# Approximate values from a learned model for materials that may not exist

an ML model of a learned potential run on amorphous Si64Y26Sc10 oxynitride with 23% N finished: dens. = 3.42 g/cc
an ML model of a learned potential run on amorphous Ge–As–Te (11 at.% Ge, 66 at.% As and 23 at.% Te) finished: dens. = 4.95 g/cc
an ML model of a learned potential run on amorphous Ga–Te (16 at.% Ga and 84 at.% Te) finished: dens. = 5.56 g/cc
an ML model of a learned potential run on amorphous Si-Ta-Sr-O-N (cation ratio Si:Ta:Sr = 82:13:5, N/(N+O) = 0.09) finished: dens. = 3.09 g/cc
an ML model of a learned potential run on amorphous Ge–As–Se–S (16 at.% Ge, 24 at.% As, 35 at.% Se and 25 at.% S) finished: dens. = 3.59 g/cc
an ML model of a learned potential run on amorphous Ga–Si–Te–Se (6 at.% Ga, 12 at.% Si, 29 at.% Te and 53 at.% Se) finished: dens. = 4.36 g/cc
an ML model of a learned potential run on amorphous Sc15As9Se76 finished: dens. = 4.15 g/cc
an ML model of a learned potential run on amorphous Ge–As–Se–S (6 at.% Ge, 15 at.% As, 70 at.% Se and 9 at.% S) finished: dens. = 3.93 g/cc
an ML model of a learned potential run on amorphous germanium lanthanum oxide (La/(Ge+La) = 0.06) finished: dens. = 3.38 g/cc
an ML model of a learned potential run on amorphous Si-Al-O-N (cation ratio Si:Al = 90:10, N/(N+O) = 0.3) finished: dens. = 2.56 g/cc
an ML model of a learned potential run on amorphous Sb11Si10Se41Te38 finished: dens. = 4.79 g/cc
an ML model of a learned potential run on amorphous Si60Mg31Ta5Ti4 oxide finished: dens. = 2.78 g/cc
an ML model of a learned potential run on amorphous Ga–As–Te (25 at.% Ga, 9 at.% As and 66 at.% Te) finished: dens. = 5.29 g/cc
an ML model of a learned potential run on amorphous Te-Ta-Ti-O-N (cation ratio Te:Ta:Ti = 50:44:6, N/(N+O) = 0.28) finished: dens. = 5.73 g/cc
an ML model of a learned potential run on amorphous Ge–Sb–Te–Se (32 at.% Ge, 14 at.% Sb, 19 at.% Te and 35 at.% Se) finished: dens. = 5.06 g/cc
an ML model of a learned potential run on amorphous Mg59S41 oxynitride with 22% N finished: dens. = 3.17 g/cc
an ML model of a learned potential run on amorphous Si-Al-Ti-O-N (cation ratio Si:Al:Ti = 61:20:19, N/(N+O) = 0.23) finished: dens. = 2.75 g/cc
an ML model of a learned potential run on amorphous Si–As–S (7 at.% Si, 14 at.% As and 79 at.% S) finished: dens. = 2.21 g/cc
an ML model of a learned potential run on amorphous MgYTeOx (Mg:Y:Te = 69:20:11) finished: dens. = 3.89 g/cc
an ML model of a learned potential run on amorphous Ga–Ge–Te–S (7 at.% Ga, 8 at.% Ge, 71 at.% Te and 14 at.% S) finished: dens. = 5.19 g/cc
an ML model of a learned potential run on amorphous SiLaTaOx (Si:La:Ta = 51:42:7) finished: dens. = 4.57 g/cc
an ML model of a learned potential run on amorphous SiLaTaOx (Si:La:Ta = 66:22:12) finished: dens. = 3.79 g/cc
an ML model of a learned potential run on amorphous Si60Mg30Y10 oxynitride with 20% N finished: dens. = 2.97 g/cc
an ML model of a learned potential run on amorphous SiAlYOx (Si:Al:Y = 71:24:5) finished: dens. = 2.42 g/cc